ML-r2SCAN+U+rVV10 shifted to the HSE06 gap predicts that tetragonal BaBr4K2 (space group I4/mmm) has a refractive index perpendicular to the c axis at 589 nm of 1.7.
ML-DFT-r2SCAN predicts that tetragonal Ge12Sc3Zr (space group P4/mmm) has an imaginary permittivity ε″ at 633 nm of 32.
ML-r2SCAN+U gives orthorhombic Ba2GeS4 (space group Pnma) (temperature: 300 K) a median phonon lifetime (heat-carrying modes) of 2.4 ps.
ML-r2SCAN+rVV10 predicts that orthorhombic GeS (space group Pnma) has a vibrational contribution to the free energy at 100 K of 29 meV atom⁻¹.